Surrogate-model predictions for real and hypothetical materials (not simulated directly)

| compound | space group | method | hole density of states mass [m_e] |
|---|---|---|---|
| Ba4Cr2NbS9 | P321 | ML-r²SCAN | 5 |
| ThNH | #216 | ML-r²SCAN | 4 |